Estimated by a model fitted to DFT

{"compound": "Ti(0001) on TiO2(001) (brookite structure)", "method": "ML-r²SCAN+rVV10", "remark": "this method failed a lab check: a work of adhesion's change between two substrates", "work of separation W_sep [J/m²]": 3.55}
{"compound": "P-42_1c Pd4S(001) on top of I4_1/a AgTcO4(001)", "method": "ML-r²SCAN+rVV10", "remark": "this method failed a lab check: work of separation", "work of separation W_sep [J/m²]": 1.31}
{"compound": "R-3m Pt2Te3(0001) on top of P4/nmm Ta2Se(001)", "method": "ML-r²SCAN+rVV10", "work of separation W_sep [J/m²]": 0.39}
{"compound": "I4/mcm Pt3Ge(112) on top of I4_1/amd MoB(001)", "method": "ML-r²SCAN+rVV10", "work of separation W_sep [J/m²]": 3.57}
{"compound": "P-6m2 WC(10-11) on Cmcm DyCl3(010)", "method": "ML-r²SCAN+rVV10", "remark": "this method failed a lab check: work of separation", "work of separation W_sep [J/m²]": 0.89}
{"compound": "I4_1md NbAs(101) on top of P-3m1 HfSe2(0001)", "method": "ML-r²SCAN+rVV10", "remark": "this method failed a lab check: work of separation", "work of separation W_sep [J/m²]": 0.51}
{"compound": "Im-3m Mo(111) on top of Pm-3m PrMg(100)", "method": "ML-r²SCAN+rVV10", "work of separation W_sep [J/m²]": 3.25}
{"compound": "Pbam Y4C5(100) on top of Pm-3m LaCd(110)", "method": "ML-r²SCAN+rVV10", "work of separation W_sep [J/m²]": 1.44}
{"compound": "Pm-3n Nb3Sn(110) on top of F-43m LiAlSi(110)", "method": "ML-r²SCAN+rVV10", "remark": "this method failed a lab check: work of separation", "work of separation W_sep [J/m²]": 3.31}
{"compound": "Pm-3m HoHg(111) on P63/mmc Ru(10-11)", "method": "ML-r²SCAN+rVV10", "work of separation W_sep [J/m²]": 3.68}
{"compound": "Im-3m V(110) on top of P6_3mc CdS(0001)B", "method": "ML-r²SCAN+rVV10", "remark": "this method failed a lab check: work of separation", "work of separation W_sep [J/m²]": 3.14}
{"compound": "P4/mmm MnIr(110) on top of Fm-3m LiF(100)", "method": "ML-r²SCAN+rVV10", "remark": "this method failed a lab check: work of separation", "work of separation W_sep [J/m²]": 0.52}
{"compound": "P-6m2 TaN(10-10) on top of I4/mmm NbPd3(001)", "method": "ML-r²SCAN+rVV10", "work of separation W_sep [J/m²]": 3.2}
{"compound": "Pnnm CrB4(100) on top of P2_1/c Ca3WO6(10-1)", "method": "ML-r²SCAN+rVV10", "remark": "this method failed a lab check: work of separation", "work of separation W_sep [J/m²]": 2.25}
{"compound": "Fd-3m TiW(110) [bcc (110)] on top of P2/c InNbO4(110)", "method": "ML-r²SCAN+rVV10", "remark": "this method failed a lab check: work of separation", "work of separation W_sep [J/m²]": 2.94}
{"compound": "I4/mmm VNi3(112) on top of Fm-3m ScS(100)", "method": "ML-r²SCAN+rVV10", "work of separation W_sep [J/m²]": 2.2}
{"compound": "Fm-3m Co(110) on P-31c Ti3O(0001)", "method": "ML-r²SCAN+rVV10", "work of separation W_sep [J/m²]": 5.56}
{"compound": "P-3m1 PtSe2(0001) on top of Pmc2_1 AlInN2(110) [wurtzite (10-10)]", "method": "ML-r²SCAN+rVV10", "remark": "this method failed a lab check: work of separation", "work of separation W_sep [J/m²]": 0.63}
{"compound": "Pnma Pt2Ge3(201) on top of Pmc2_1 ScAlN2(010) [wurtzite (10-10)]", "method": "ML-r²SCAN+rVV10", "remark": "this method failed a lab check: work of separation", "work of separation W_sep [J/m²]": 2.39}
{"compound": "C2/m TiO(001) on top of P4_2/mnm RuO2(100)", "method": "ML-r²SCAN+rVV10", "work of separation W_sep [J/m²]": 5.01}
{"compound": "Fm-3m PtSn2(110) on top of Pm-3m PdCu3(100)", "method": "ML-r²SCAN+rVV10", "work of separation W_sep [J/m²]": 2.52}
{"compound": "Pm-3n Mo3Si(100) on top of Cmcm ZrSi2(010)", "method": "ML-r²SCAN+rVV10", "work of separation W_sep [J/m²]": 4.14}
{"compound": "Pnma LaScO3(100) on top of P-4m2 InGaP2(112) [zincblende (110)]", "method": "ML-r²SCAN+rVV10", "work of separation W_sep [J/m²]": 1.37}
{"compound": "P6222 TaGe2(10-10) on I4/mcm W5Si3(110)", "method": "ML-r²SCAN+rVV10", "work of separation W_sep [J/m²]": 3.6}